compound, symmetry, method, result
ScZn2In3Ga4O14, #63, ML-DFT-r2SCAN, ε_∞ (r2SCAN) 4.01
In3GaF6, #69, ML-DFT-HSE06, high-frequency dielectric constant 4.46
B2ThO5, Cmc21, ML-DFT-r2SCAN, high-frequency dielectric constant 3.74
ZnCN2, R3m, ML-DFT-r2SCAN, ε_∞ (r2SCAN) 3.68
Cu3B6O12·H2O, #43, ML-DFT-r2SCAN, high-frequency dielectric constant 3.53
Rb2Ni2(SO4)3, #198, ML-r2SCAN+U+rVV10 and HSE06, high-frequency dielectric constant 2.60
K2MgMnF6, #14, "ML-HSE06, on the structure from r2SCAN+U", high-frequency dielectric constant 2.05
Ra2MgSb2, #36, ML-r2SCAN and r2SCAN+rVV10, high-frequency dielectric constant 8.8
CaPdF6, #148, ML-r2SCAN+U and HSE06, high-frequency dielectric constant 2.45
SrHfSe3, Pnma, ML-DFT-r2SCAN, high-frequency dielectric constant 8.3
EuScB2O6, #62, ML-DFT-r2SCAN, ε_∞ (r2SCAN) 4.02
KVO3, #221, ML-DFT-r2SCAN, high-frequency dielectric constant 7.04